Output of a DFT surrogate for materials that may not exist.

In₄Au₂Ca₃ (C2/m) was studied in ML-DFT (r2SCAN), where its R at λ = 633 nm equals 63.1 %.
Fluorine replacing oxygen (F(O)) in post-aragonite barium carbonate was studied in ML-hybrid DFT (HSE06) (remark: further charges may be stable), where its (+1/0) donor level below the conduction band equals 2.83 eV.
Within ML-DFT (r2SCAN), SnLiLaS₄ (P1̄) is found to have an electron-polaron binding energy E_b of 77 meV.
Ca4B6O12Te (C2/c) was studied in ML-DFT (r2SCAN), where its spacing of the two lowest CBs equals 0.19 eV.
Within ML-DFT (r2SCAN), Sr7Ti4CoRh24 (P3m1) is found to have a free-carrier plasma energy without interband screening of 3.19 eV.
Within ML-DFT (r2SCAN), La3Sc4Ga (P4/mmm) is found to have an electronic density of states at the Fermi level N(E_F) of 0.82 per eV per atom.
PdBa₄La₂Ge₃ (P4̄m2) was studied in ML-DFT (r2SCAN), where its ε″ (interband, 1.5 eV) equals 15.6.
Within ML-DFT (r2SCAN), Nd3Zn2Si6Ag7Pd (P-62m) is found to have a R at λ = 550 nm of 48.7 %.
Within ML-r2SCAN+U, Mo₆Ga₂CeF₃₃ (C2) is found to have a density of states effective mass of holes of 16.1 m_e.
antimony(III) hydride (SbH₃) (Cmce) was studied in ML-hybrid DFT (HSE06), where its electronic dipole polarizability equals 6.35 Å³ per formula unit.
Hf4PdCoP2 (Pm) was studied in ML-DFT (r2SCAN), where its largest sphere-integrated spin magnetisation equals 0.69 μB.
Within ML-DFT (r2SCAN), CaOHF (Pnma) is found to have a specific heat capacity at constant volume c_V (T = 298 K) of 0.97 J/g·K.
Within ML-DFT (r2SCAN), AuCo₂Mn₆C₆ (P4̄2m) is found to have a μ_0M of 0.005 T.
Within ML-r2SCAN with spin–orbit coupling, RbBiSe₂O₈ (R32) is found to have a SOC-induced valence-band spin splitting of 4.83 meV.
POCl₃ (Pnma) was studied in ML-DFT (r2SCAN), where its electronic band gap at the r2SCAN level without SOC equals 5.06 eV.
Cs4ScUF11 (P21/c) was studied in ML-r2SCAN+U shifted to the HSE06 gap, where its optical absorption edge at 1 μm⁻¹ (direct transitions only) equals 6.93 eV.